According to ML-r2SCAN+rVV10 with HSE06 band edges, monolayer HfS2 on Al(100) (remark: this method failed a lab check) has an electron barrier of 0.31 eV.
At the ML-r2SCAN+rVV10 with HSE06 band edges level, the Ru(11-20)/1L-arsenene contact (remark: this method failed a lab check) shows an electron barrier of 1.05 eV.
At the ML-r2SCAN+rVV10 with HSE06 band edges level, the Re(0001)/1L-SnS2 contact (remark: this method failed a lab check) shows an electron barrier of 0.83 eV.
According to ML-r2SCAN+rVV10 with HSE06 band edges, the TiC(100)/1L-PbI2 contact (remark: this method failed a lab check) has an electron barrier of 0.29 eV.
According to ML-r2SCAN+rVV10 with HSE06 band edges, the Mo(111)/1L-MoSi2N4 contact (remark: this method failed a lab check) has an electron barrier of -0.05 eV.
According to ML-r2SCAN+rVV10 with HSE06 band edges, monolayer Sb2Te3 on Zn(10-10) (remark: this method failed a lab check) has an electron barrier of -0.15 eV.
At the ML-r2SCAN+rVV10 with HSE06 band edges level, the Ag(111)/1L-arsenene contact (remark: this method failed a lab check) shows an electron barrier of 0.52 eV.
At the ML-r2SCAN+rVV10 with HSE06 band edges level, monolayer GeS on ZrN(100) (remark: this method failed a lab check) shows an electron barrier of 0.38 eV.
At the ML-r2SCAN+rVV10 with HSE06 band edges level, the Ga(010)/1L-PdS2 contact (remark: this method failed a lab check) shows an electron barrier of 0.63 eV.
According to ML-r2SCAN+rVV10 with HSE06 band edges, the Mo(111)/1L-GaSe contact (remark: this method failed a lab check) has an electron barrier of 1.16 eV.
According to ML-r2SCAN+rVV10 with HSE06 band edges, the Tl(0001)/1L-InSe contact (remark: this method failed a lab check) has an electron barrier of 0.04 eV.
According to ML-r2SCAN+rVV10 with HSE06 band edges, the RhTe2/1L-ZrNCl contact (remark: this method failed a lab check) has an electron barrier of 0.50 eV.